Calculated results with some random noise added

When a pair made of Mg at the Zr position and Y at the Zr position (MgZr–YZr) in m-zirconium oxide is calculated with approximate HSE, the binding energy (positive if they attract) (Fermi level at the conduction band's bottom) is -0.25 eV.
We ran approximate HSE on a pair made of Ag at the Zn position and Na at the Zn position (AgZn–NaZn) in cubic zinc(II) sulfide and found that its transition level above valence band (-1/-2) is 0.86 eV.
When B on C's site next to B on C's site in 4H-SiC (P63mc) is calculated with approximate HSE, the binding energy (positive if they attract) (B_C(-1) + B_C(0) → B_C–B_C(-1)) is 0.49 eV.
When a pair made of Sc at the Al position and Ti at the Al position (ScAl–TiAl) in aluminum nitride is calculated with approximate HSE, the transition level below conduction band (+1/0) is 1.55 eV.
When Li interstitial migration in hafnium dioxide (No. 29) (polar orthorhombic, q = +1) is calculated with approximate r²SCAN, the migration barrier (along [0 0 1]) is 1.08 eV.
When vacancy-mediated N diffusion on the O sublattice in lanthanum(III) oxide (No. 164) (hexagonal, q = +1) is calculated with approximate r²SCAN, the migration barrier (within the (0 0 1) plane) is 0.99 eV.
When a pair made of Ca at the Ga position and Zn at the Ga position (CaGa–ZnGa) in beta-gallia is calculated with approximate HSE, the binding energy (positive if they attract) (Ca_Ga(-1) + Zn_Ga(0) → Ca_Ga–Zn_Ga(-1)) is 0.36 eV.
When a pair made of P on a lattice site and H in an interstitial position (P_Ge–H_i) in germanium is calculated with approximate HSE, the binding energy (positive if they attract) (Fermi level at the conduction band's bottom) is 0.68 eV.
We ran approximate HSE on a pair made of Fe at the Ga position and F in an interstitial position (Fe_Ga–F_i) in gallium(III) nitride (remark: Fe_Ga–F_i can rearrange into a lower defect) and found that its transition level below conduction band (0/-1) is 2.51 eV.
When a pair made of Sr at the La position and a La-site vacancy (SrLa–VLa) in rhombohedral perovskite lanthanum aluminum oxide is calculated with approximate HSE, the transition level below conduction band (-3/-4) is 4.48 eV.
When Ni interstitial migration in SiGe (No. 216) (ordered zinc-blende, q = 0) is calculated with approximate HSE, the migration barrier (in all three dimensions) is 0.74 eV.
We ran approximate HSE on a pair made of Be at the Ga position and a Sb-site vacancy (BeGa–VSb) in gallium antimonide (remark: the host may rearrange around Be_Ga–v_Sb(-2)) and found that its transition level below conduction band (0/-2) is -0.24 eV.
When Co interstitial migration in cadmium telluride (q = +1, unpaired electrons: 2) is calculated with approximate r²SCAN (remark: The search reached its limit of time before it had tried every likely hop, so a lower path is likelier than usual), the migration barrier (in all three dimensions) is 0.54 eV.
When a pair made of C at the As position and S at the As position (CAs–SAs) in gallium(III) arsenide is calculated with approximate HSE, the binding energy (positive if they attract) (Fermi level at mid-gap) is 0.22 eV.
We ran approximate HSE on Si on Al's site next to Zr on Al's site in α-Al2O3 (R-3c) and found that its binding energy (positive if they attract) (Si_Al(-1) + Zr_Al(-1) → Si_Al–Zr_Al(-2)) is 1.79 eV.
When a pair made of Mg at the B position and a N-site vacancy (MgB–VN) in c-boron nitride is calculated with approximate HSE, the transition level above valence band (-1/-2) is 5.4 eV.